Machine-learning estimates, not calculations

{"formula": "tetragonal CuAu(110) grown on orthorhombic SrCaSn(100)", "xc": "estimated r2SCAN+rVV10", "remark": "this method failed a lab check: work of separation", "ideal work of separation (W_sep) [J m-2]": 1.47}
{"formula": "Pm-3m HoRh(100) on P63/mmc Zr(0001)", "xc": "estimated r2SCAN+rVV10", "ideal work of separation (W_sep) [J m-2]": 4.49}
{"formula": "hexagonal Nb3Se4(10-10) grown on cubic GaAs(110)", "xc": "estimated r2SCAN+rVV10", "remark": "this method failed a lab check: work of separation", "ideal work of separation (W_sep) [J m-2]": 1}
{"formula": "tetragonal OsAl2(001) grown on monoclinic MnPS3(001)", "xc": "estimated r2SCAN+rVV10", "ideal work of separation (W_sep) [J m-2]": 0.95}
{"formula": "hexagonal Ti3SiC2(0001) grown on cubic Sc3InN(100)", "xc": "estimated r2SCAN+rVV10", "ideal work of separation (W_sep) [J m-2]": 2.77}
{"formula": "Fm-3m Al(110) on R-3m Ba3V2O8(01-12)", "xc": "estimated r2SCAN+rVV10", "remark": "this method failed a lab check: work of separation", "ideal work of separation (W_sep) [J m-2]": 0.91}
{"formula": "interface between CoAl(110) and Ti-terminated CaTiO3(010)", "xc": "estimated r2SCAN+rVV10", "remark": "this method failed a lab check: a work of adhesion's change between two substrates", "separation work [J m-2]": 1.56}
{"formula": "cubic Cs2PtCl6(110) grown on cubic Gd2Sn2O7(110)", "xc": "estimated r2SCAN+rVV10", "ideal work of separation (W_sep) [J m-2]": 0.5}